Estimates, from a fitted model

compound | ML-estimated bulk modulus [GPa]
Fe1.51Ni1.49P = 182
Li2SiF6 = 42.0
Fe2S3 (iron sesquisulfide) [Fdd2] = 56
TbGaO3 = 188
Y2SbS = 75
MgSn3O6 [Cmmm] = 125
SrGaS = 49.4
P8Bi8O5 [P212121] = 40.7
Rb2Ca(GeO3)2 [R-3m] = 63
Zn2Si = 77
SeZn2 = 49.4
GeO1.98N0.02 = 87
Ga2Mo3C [P4132] = 217
Nd2ZnO4 = 131
Sr2NbCoO6 = 164
Gd3Sb7 = 58
Ho3Mn5O12 [Ia-3d] = 159
KMg2PF10 = 43.8
Y2Se3 (diyttrium triselenide) = 55
Y2Sc = 45.8
Sc0.04Y0.96H1.9 = 82
DyGe2Ru2 = 134
Ru0.8Cl0.2S1.97 = 124
hexagonal erbium(III) hydride = 89